Values estimated by a neural network (not calculations).

* BiCaV2 (space group P4/mmm): ML-r²SCAN ρλ product along the best axis 20.8 ×10⁻¹⁶ Ω m²
* InSc3Zr4 (space group P-6m2): ML-r²SCAN ρλ product along the best axis 17.4 ×10⁻¹⁶ Ω m²
* Ca2Ni3Fe2 (space group C2/m): ML-r²SCAN ρλ product along the best axis 15.9 ×10⁻¹⁶ Ω m²
* Ru5Sb4Zn (space group P4/mmm): ML-r²SCAN ρλ product along the best axis 14.7 ×10⁻¹⁶ Ω m²
* Lu2C2Sn (space group P4/mbm): ML-r²SCAN ρλ product along the best axis 16.8 ×10⁻¹⁶ Ω m²
* Zr5AlSn7Rh3 (space group P21): ML-r²SCAN ρλ product along the best axis 21.9 ×10⁻¹⁶ Ω m²
* BaCuSi3Sr (space group Imma): ML-r²SCAN ρλ product along the best axis 46.4 ×10⁻¹⁶ Ω m²
* RhZnZr (space group Cm): ML-r²SCAN ρλ product along the best axis 12.8 ×10⁻¹⁶ Ω m²
* Sr8Ru2Au (space group C2/m): ML-r²SCAN ρλ product along the best axis 33.9 ×10⁻¹⁶ Ω m²
* AuMn3Nb4Ti12 (space group P4/mmm): ML-r²SCAN ρλ product along the best axis 10.6 ×10⁻¹⁶ Ω m²
* Al16La3Pd32Sr (space group R3): ML-r²SCAN ρλ product along the best axis 22.8 ×10⁻¹⁶ Ω m²
* Ag15Ga4In6Pd3Sn (space group C2/m): ML-r²SCAN ρλ product along the best axis 12.5 ×10⁻¹⁶ Ω m²
* PdTe2Zr6 (space group P-62m): ML-r²SCAN ρλ product along the best axis 9.3 ×10⁻¹⁶ Ω m²
* PdSiTe2 (space group I-42d): ML-r²SCAN ρλ product along the best axis 119 ×10⁻¹⁶ Ω m²
* Pd2AgAl4 (space group C2/m): ML-r²SCAN ρλ product along the best axis 10.6 ×10⁻¹⁶ Ω m²
* Al5Mg2Ru5Y2 (space group P4/mmm): ML-r²SCAN ρλ product along the best axis 15.2 ×10⁻¹⁶ Ω m²
* As2AuFeSr (space group I-4m2): ML-r²SCAN ρλ product along the best axis 40.1 ×10⁻¹⁶ Ω m²
* AlSr2Y (space group P4/mmm): ML-r²SCAN ρλ product along the best axis 22.6 ×10⁻¹⁶ Ω m²
* NbP2Pa7Sb21Ti15 (space group P-1): ML-r²SCAN ρλ product along the best axis 25.9 ×10⁻¹⁶ Ω m²
* AsNiRb (space group P-62m): ML-r²SCAN ρλ product along the best axis 12.1 ×10⁻¹⁶ Ω m²
* CoGe3Au8Se16 (space group C2/m): ML-r²SCAN ρλ product along the best axis 37.2 ×10⁻¹⁶ Ω m²
* Al6FeNb (space group P4/mmm): ML-r²SCAN ρλ product along the best axis 27.5 ×10⁻¹⁶ Ω m²
* Mn5Rh2Si (space group I4/mmm): ML-r²SCAN ρλ product along the best axis 16.2 ×10⁻¹⁶ Ω m²
* BiIrSi2Y (space group I-4m2): ML-r²SCAN ρλ product along the best axis 15.3 ×10⁻¹⁶ Ω m²